Neural-network predictions for known or invented materials (not simulated directly):

[an ML model of the study of a defect (r²SCAN, against HSE06's band edges)] lithium zinc phosphide LiZn₄P₃ (space group R3̄m), Mg_{Zn} (remark: further charges may be stable): E_f(defect) at E_F = (E_V + E_C)/2 for the most favorable chemical potentials = 0.23 eV
[ML-DFT (r2SCAN)] thulium zinc oxide Tm₂ZnO₄ (space group Pnma), (112) surface plane: surface energy γ = 1.26 J/m²